Estimated by a model fitted to DFT

compound, symmetry, case, theory, result
3C-SiC, -, beryllium replacing silicon next to fluorine replacing carbon (BeSi–FC), surrogate DFT-HSE06, binding energy (positive if they attract) (Be_Si(-1) + F_C(+2) → Be_Si–F_C(+1)) 4 eV
monoclinic HfO2, P21/c, Mg on Hf's site next to Si on O's site, ML-DFT-HSE06, binding energy (positive if they attract) (Mg_Hf(-2) + Si_O(+6) → Mg_Hf–Si_O(+4)) 4.28 eV